None of the values below was calculated or measured; each is a machine-learned estimate of what the named method would yield. Some random noise has been added.

The ML-predicted DFT-HSE06 Eb (isolated defects minus complex) for neutral pair from neutral constituents for the H–Ag complex (H_{i}–Ag_{Zr}) in ordered Hf0.5Zr0.5O2 (Pc, an ordered alloy) is about 4.1 eV.
ML-predicted DFT-r2SCAN | substitutional germanium at the interface between MgIn and Si (001) (remark: an idealized interface) | bulk-to-interface transfer energy (dopant energy at the best interface site minus that in the semiconductor) | -0.54 eV
The ML-predicted DFT-r2SCAN value of the solute segregation energy (energy with the dopant at its preferred interface site less that with it in the semiconductor) for substitutional selenium at the interface between In and SiGe (001) (remark: an idealized interface) is -0.84 eV.
With the ML-predicted DFT-HSE06 functional, the binding energy Eb for neutral defects (positive if bound) for Sb on O's site next to interstitial Sc in hexagonal La2O3 (P-3m1) works out to about 3.65 eV.
For a defect pair in 1L-WSe<sub>2</sub> with the W vacancy next to the Si_Se substitutional defect, ML-predicted DFT-HSE06 gives the defect binding energy (pair and separate parts all uncharged, positive means bound) as 2.0 eV.
The value we adopt for the ML-predicted DFT-HSE06 binding energy (positive if bound) for neutral pair from neutral constituents of the Ag-vacancy pair (Ag_i–V_Te) in TeZn is 2.1 eV.
With exchange and correlation described by ML-predicted DFT-HSE06, the pair binding strength (energy by which the neutral pair lies below its separate neutral constituents) for 1L-WS<sub>2</sub> with magnesium substituting for W sitting right next to one palladium atom adsorbed on the sheet is 2.1 eV.
Checked the ML-predicted DFT-HSE06 E<sub>bind</sub> (neutral defects, energy released on pairing) for Br on As's site next to interstitial Ta in cubic GaAs and got 0.35 eV.
The entry for the interface between Ru (0001) and Si-terminated La<sub>2</sub>SiO<sub>5</sub> (010) containing 1.6e14 carbon atoms per square centimetre (remark: not checked against measurements) records the ML-predicted DFT-r2SCAN work of separation (relaxed separated slabs minus the joined interface, per unit area, with the impurity on its preferred side) as 0.71 J/m².
We report the ML-predicted DFT-HSE06 binding energy for neutral pair from neutral constituents (positive means attraction) for Cr in an interstitial position adjacent to Ta in an interstitial position (Cr(i)–Ta(i)) in 2H-AlN as about 2.2 eV.
With exchange and correlation described by ML-predicted DFT-HSE06, the binding energy of the complex (neutral defects, energy cost of separating the pair) for the Bi_O–S_O center in α-quartz germania is -0.4 eV.
